These calculated values have been blurred a little, so none is exact.

Approximate r²SCAN+rVV10 predicts the interfacial work of separation for Fm-3m LaS(100) on P42/mnm MoO2(100) to be about 2.2 J/m^2.
What does approximate r²SCAN+rVV10 give for the interfacial work of separation of TiAl (101) grown on PtF4 (100) (remark: this method failed a lab check: work of separation)? 9.14 J/m^2.
The short answer is that the approximate r²SCAN+rVV10 interfacial work of separation for NbAs (001) grown on Ir (100) is 5.76 J/m^2.
What does approximate r²SCAN+rVV10 give for the interfacial work of separation of I41/amd In2S3(001) on Ibam Ba2ZnBi2(011)? about 1.20 J/m^2.
For a film of Sn (100) on Sr-terminated orthorhombic perovskite-type SrZrO3 (101) (remark: this method failed a lab check: a work of adhesion's change between two substrates), the approximate r²SCAN+rVV10 interfacial work of separation is 0.66 J/m^2.
With approximate r²SCAN+rVV10, the interfacial work of separation for Mg4Nb2O9 (0001) grown on AlN (10-10) is about 1.9 J/m^2.
For Mg(0001) on NbB(010) (CrB structure), we find the approximate r²SCAN+rVV10 interfacial work of separation to be 2.33 J/m^2.
In the case of Ta2N (0001) grown on PrMg2 (111), the interfacial work of separation from approximate r²SCAN+rVV10 is 2.92 J/m^2.
The interfacial work of separation for I4/mcm Fe2B(001) on P-421m AgYTe2(001) (remark: this method failed a lab check: work of separation), according to approximate r²SCAN+rVV10, is 2.0 J/m^2.
The approximate r²SCAN+rVV10 result for the interfacial work of separation of Ta2Si (101) grown on NdSe (100) is about 1.9 J/m^2.
In the approximate r²SCAN+rVV10 description of a film of RuAl (110) on rutile-type IrO2 (110) (remark: this method failed its lab check), the interfacial work of separation is about 3.44 J/m^2.
Note on TaSe3 (10-2) grown on ZnSnP2 (110) (remark: this method failed a lab check: work of separation): interfacial work of separation with approximate r²SCAN+rVV10 is 0.26 J/m^2.
For reference, the approximate r²SCAN+rVV10 interfacial work of separation for TiAlN2 (001) [rock salt (100)] grown on CaCd2P2 (10-11) (remark: this method failed a lab check: work of separation) is about 1.00 J/m^2.
In this work, the interfacial work of separation for Ta2O5 (100) grown on AlInN2 (010) [wurtzite (10-10)] at the approximate r²SCAN+rVV10 level is 1.25 J/m^2.
Question: For WSi2 (101) grown on SiB3 (010) (remark: this method failed a lab check: work of separation), what is the interfacial work of separation in approximate r²SCAN+rVV10? Answer: about 2.65 J/m^2.
